Estimated by a model fitted to DFT

[ML-predicted HSE06 hybrid DFT] InP, substitutional Ga on the P site paired with substitutional F on the P site (Ga_P–F_P): binding energy of the complex (positive if bound) for (F_P–Ga_P)⁺¹ formed from F_P⁺² + Ga_P⁻¹ = 1.01 eV
[surrogate HSE06 hybrid DFT] ferroelectric orthorhombic HfO2, O vacancy paired with substitutional P on the O site (V_O–P_O): binding energy of the complex (positive if bound) for E_F = E_v + E_g/2 = 1.55 eV
[ML-predicted HSE06 hybrid DFT] monoclinic ZrO2, substitutional Si on the Zr site paired with substitutional B on the Zr site (Si_Zr–B_Zr): binding energy of the complex (positive if bound) for neutral pair from neutral constituents = 0.91 eV
[ML-estimated HSE06 hybrid DFT] α-quartz GeO2, Co interstitial paired with substitutional Sr on the Ge site (Co_i–Sr_Ge): binding energy of the complex (positive if bound) for (Sr_Ge–Co_i)⁰ formed from Sr_Ge⁻¹ + Co_i⁺¹ = 2.88 eV
[ML-HSE06 hybrid DFT] Si, substitutional S impurity paired with a substitutional Ag impurity (S_Si–Ag_Si): binding energy of the complex (positive if bound) for n-type limit, E_F = E_c = 2.25 eV
[ML-predicted HSE06 hybrid DFT] α-Al2O3 (space group R-3c, #167), Fe interstitial paired with the C interstitial (Fe_i–C_i): binding energy of the complex (positive if bound) for E_F = E_v + E_g/2 = 1.44 eV
[surrogate HSE06 hybrid DFT] InGaZnO4 (space group P2/m, #10), Ga-on-In antisite defect paired with substitutional Be on the Ga site (Ga_In–Be_Ga), ordered alloy phase: binding energy of the complex (positive if bound) for (Be_Ga–Ga_In)⁰ formed from Be_Ga⁰ + Ga_In⁰ = 0.05 eV
[ML-estimated HSE06 hybrid DFT] 3C-SiC (space group F-43m, #216), substitutional S on the C site paired with substitutional Lu on the C site (S_C–Lu_C): binding energy of the complex (positive if bound) for (Lu_C–S_C)⁺¹ formed from Lu_C⁻¹ + S_C⁺² = 0.87 eV